* BaCa2Cl6 (space group P-31m), (2-1-12) surface: ML-r²SCAN+rVV10 surface formation energy 0.3 J/m2